Learned estimates of DFT results for known or invented materials:

We ran ML-r²SCAN+rVV10 on KAlH4P4O14 [P-1] and found that its hole effective mass mp* is 10 m_e.